Estimates for ideal, clean interfaces

At the ML-predicted r²SCAN+rVV10 level, Pnma TlAgTe(101) on Pbca HfO2(011) shows an interface separation energy of 0.91 J/m2.